Estimates for ideal, clean interfaces

According to ML-predicted r2SCAN+rVV10, Nb$_3$Pt(111) grown on Tm(10$\bar{1}$1) has a work of separation per unit area of 3.65 J/m2.